Approximate values from a learned model

crystal; symmetry; functional; result
Mo9Ge; P21/c; ML-DFT (r2SCAN); ħω_p 3.80 eV
SnNbS2; P-6m2; ML-r2SCAN+rVV10, from the Fermi surface; ⟨ħω_p⟩ 4.20 eV
C1 Sb1 W1; No. 129; ML-r2SCAN+rVV10; ħω_p 4.80 eV
Ga1 Ge3 Pr4; No. 25; an ML model of the bands' velocities (r2SCAN, with PBEsol's spin-orbit correction); r2SCAN plasma frequency 2.89 eV